Estimates for ideal, clean interfaces

Ti (10-10) covered by LaMg (100) by ML-estimated r2SCAN+rVV10 => work of separation per unit area 2.4 J/m²
RbLaSe2 (10-14) covered by NdPt2 (110) by ML-estimated r2SCAN+rVV10 (remark: this method failed a lab check: work of separation) => work of separation per unit area 1.1 J/m²
La2TiO5 (100) covered by HfGeTe4 (010) by ML-estimated r2SCAN+rVV10 => work of separation per unit area 0.5 J/m²
Fe (110) deposited on YTaO4 (−111) by ML-estimated r2SCAN+rVV10 (remark: this method failed a lab check: a work of adhesion's change between two substrates) => interface separation energy 1.4 J/m²
P3221 SiO2(01-11) on P-3m1 BaMg2Bi2(0001) by ML-estimated r2SCAN+rVV10 => work of separation per unit area 1.8 J/m²
LaOS (201) covered by FeCo (110) by ML-estimated r2SCAN+rVV10 (remark: this method failed a lab check: work of separation) => work of separation per unit area 1.8 J/m²
HfB2 (10-11) covered by ThN (111) by ML-estimated r2SCAN+rVV10 => work of separation per unit area 3.1 J/m²
Ta2AlC (0001) covered by HfTe5 (010) by ML-estimated r2SCAN+rVV10 => work of separation per unit area 2 J/m²
KCuO2 (010) covered by Pd (100) by ML-estimated r2SCAN+rVV10 (remark: this method failed a lab check: work of separation) => work of separation per unit area 0.3 J/m²
Ru7B3 (0001) covered by Nb3Ge (111) by ML-estimated r2SCAN+rVV10 => work of separation per unit area 5.8 J/m²
La3TaO7 (100) covered by SiO2 (001) (P4_32_12) by ML-estimated r2SCAN+rVV10 => work of separation per unit area 2.5 J/m²
HfC (100) covered by FeNi3 (100) by ML-estimated r2SCAN+rVV10 => work of separation per unit area 3 J/m²
Cu (100) covered by Zr5Te4 (110) by ML-estimated r2SCAN+rVV10 => work of separation per unit area 1.7 J/m²
RbYS2 (10-14) covered by ScGe (010) by ML-estimated r2SCAN+rVV10 (remark: this method failed a lab check: work of separation) => work of separation per unit area 0.9 J/m²
BiOF (001) covered by WC (11-20) by ML-estimated r2SCAN+rVV10 (remark: this method failed a lab check: work of separation) => work of separation per unit area 1 J/m²
TiSb2 (112) covered by BaMoO3 (100) by ML-estimated r2SCAN+rVV10 => work of separation per unit area 1.7 J/m²
Fm-3m Ir2P(111) on Pnma GdAlO3(110) by ML-estimated r2SCAN+rVV10 (remark: this method failed a lab check: work of separation) => work of separation per unit area 1.2 J/m²
BiCuS2 (001) covered by Ti (0001) by ML-estimated r2SCAN+rVV10 (remark: this method failed a lab check: work of separation) => work of separation per unit area 3.6 J/m²
P4/nmm HfSiS(001) on Pnma PtSi(100) by ML-estimated r2SCAN+rVV10 => work of separation per unit area 0.7 J/m²
AgCuS (001) covered by body-centered cubic W (111) by ML-estimated r2SCAN+rVV10 (remark: this method failed a lab check: work of separation) => work of separation per unit area 3.4 J/m²
B13C2 (01-12) covered by Cu (111) by ML-estimated r2SCAN+rVV10 => work of separation per unit area 3.5 J/m²
Ag(111) on LaInO3(001) (orthorhombic perovskite structure) by ML-estimated r2SCAN+rVV10 (remark: this method failed a lab check: a work of adhesion's change between two substrates) => interface separation energy 1 J/m²
BaMoO3 (100) covered by HfTe3 (001) by ML-estimated r2SCAN+rVV10 => work of separation per unit area 1.2 J/m²
Cu (111) deposited on SnO2 (110) by ML-estimated r2SCAN+rVV10 (remark: this method failed a lab check: a work of adhesion's change between two substrates) => interface separation energy 1.7 J/m²
CuGaSe2 (101) covered by BaMgF4 (010) by ML-estimated r2SCAN+rVV10 => work of separation per unit area 0.3 J/m²
Hf (0001) covered by SrMg (100) by ML-estimated r2SCAN+rVV10 => work of separation per unit area 2.1 J/m²
LiTl (110) covered by PdSi (101) by ML-estimated r2SCAN+rVV10 => work of separation per unit area 1.8 J/m²
TaN (10-11) (P-62m) covered by LaPt2 (110) by ML-estimated r2SCAN+rVV10 => work of separation per unit area 2.8 J/m²
CaH2 (100) covered by PtSn2 (110) by ML-estimated r2SCAN+rVV10 (remark: this method failed a lab check: work of separation) => work of separation per unit area 0.9 J/m²
Cmcm InI(001) on Fd-3m C(111) by ML-estimated r2SCAN+rVV10 => work of separation per unit area 1.3 J/m²
YCuS2 (100) covered by KCuO2 (110) by ML-estimated r2SCAN+rVV10 => work of separation per unit area 0.9 J/m²
Ni3Si (110) covered by YbSi2 (10-11) by ML-estimated r2SCAN+rVV10 => work of separation per unit area 3.6 J/m²